compound  symmetry  case  theory  remark  result
ZnInGaO₄  R3m  point defect Si_Ga  ML-DFT-HSE06  further charges may be stable  transition level above valence band (+1/0) 3.00 eV
(010)-oriented Fr₈Cs₃Am₂Zr₆V₉O₄₆ surface  P2₁/c  from the bulk band edges  ML-DFT-HSE06  -  ionization energy 6.19 eV
Eu₂Tl₃Si₂AgTe₆Se₂  Cc  -  ML-r2SCAN+rVV10  -  hole mass 7.3 m_e
glassy Mg–Zr–O (21.5 at.% Mg, 19 at.% Zr and 59.5 at.% O)  -  -  ML-r2SCAN+rVV10  a learned potential made the glass  formation energy -3.32 eV/atom
(211)-oriented Mo₄MnSi₃ surface  I4/mcm  -  ML-DFT-r2SCAN  -  surface energy 2.45 J/m2
glassy Ga–Ge–O (36.2 at.% Ga, 3.1 at.% Ge and 60.6 at.% O)  -  -  ML-r2SCAN+rVV10  a learned potential made the glass  formation energy -1.97 eV/atom
VZn₉Ir₂  P4/mmm  -  ML-DFT-r2SCAN  -  bulk modulus 142 GPa
Na₃Sr₂SbO₆  C2/m  -  ML-DFT-r2SCAN  -  estimated band gap 3.13 eV
Ga₂Cu₂PtI₂Cl₈  Cc  -  ML-r2SCAN+rVV10  -  formation energy -0.86 eV/atom
NaHoS₂ (0001) on a cubic ZnS (110) substrate  -  -  ML-r2SCAN+rVV10  this method failed a lab check  work of separation 0.24 J/m²
(001)-oriented Mg₉MnNiSn₄Pd₉ surface  P1̄  -  ML-RPBE  -  adsorption energy of H by RPBE -0.12 eV
GaIn4Sb5  Imm2  Mg on Ga's site  ML-r2SCAN+rVV10 with HSE06 band edges  further charges may be stable  transition level above valence band (0/-1) 0.02 eV
Fd-3m Si(100) on Fm-3m TiC(100)  -  -  ML-r2SCAN+rVV10  this method failed a lab check  work of separation 2.21 J/m²
glassy ZrBN (atomic ratio Zr:B:N = 90:4:6, 3.057 g/cm3)  -  -  ML-r2SCAN+rVV10  a learned potential made the glass  Young's modulus 127 GPa
Cd₃IrO₆  R3̄c  -  ML-DFT-r2SCAN  -  estimated band gap 0.58 eV
ZrC (110) with a Pb (001) overlayer  -  -  ML-r2SCAN+rVV10  this method failed a lab check  work of separation 2.15 J/m²
NaCo2FeF8  Cc  -  ML-r2SCAN+U  -  hole mass 24.3 m_e
InAsP (P fraction 0.1875)/InGaP (In fraction 0.75) heterojunction on a (001) InP substrate  -  -  ML-HSE06 + spin-orbit coupling  this method failed a lab check  hole barrier from the first layer into the second 0.40 eV
Ti₃Fe₄Sn₂  P6̄2m  -  ML-DFT-r2SCAN  -  plasma frequency 2.43 eV
amorphous Hf88Sb12 oxide  -  -  ML-DFT-r2SCAN  a learned potential made the glass  static dielectric constant 18.3
Y4MnZn  P-1  -  ML-DFT-r2SCAN  -  plasma frequency 1.50 eV
amorphous Y82Si12B6  -  -  ML-DFT-r2SCAN  a learned potential made the glass  density 4.43 g/cm³
V₂O₅ (001)/SiC (111)B (F4̄3m) junction  -  -  ML-r2SCAN+rVV10 with HSE06 band edges  -  valence offset (film less substrate) -1.44 eV
GdB₂/AlGaSb₂ (001)  -  -  ML-DFT-r2SCAN  -  interface energy 0.45 J/m²